ML-r2SCAN+rVV10 predicts that perovskite CaSnO3(001) on tetragonal MgF2(110) (remark: this method failed a lab check) has a work of separation W_sep of 1.4 J/m2.
ML-DD-RSH-CAM gives the point defect N_{O} in MgSO3 [Pnma] (remark: further charges may be stable) an E(0/−) - E_VBM of 3.7 eV.
ML-r2SCAN+rVV10 gives bcc Na(100) on tetragonal Ta5Si3(101) (remark: this method failed a lab check) a work of separation W_sep of 1.3 J/m2.
ML-HSE06 + spin-orbit coupling predicts that In0.5Al0.1875Ga0.3125As/In0.1875Al0.75Ga0.0625As0.8125Sb0.1875, strained to GaAs (001) (remark: this method failed a lab check) has a band offset VBM(In0.5Al0.1875Ga0.3125As) − VBM(In0.1875Al0.75Ga0.0625As0.8125Sb0.1875) of 0.0 eV.
ML-r2SCAN meta-GGA gives MgRhGeSn [F-43m] a modulus of elasticity in shear of 16 GPa.
ML-r2SCAN meta-GGA predicts that NaOCN [Pnma] has a high-frequency dielectric constant ε∞ (r2SCAN) of 2.2.
ML-r2SCAN meta-GGA gives Mg8Pd2Ag intermetallic [Pmc21] a formation enthalpy of -0.3 eV per atom.
ML-DFT (PBEsol) gives VGa3 intermetallic [P42/mnm] a modulus of elasticity in shear of 77 GPa.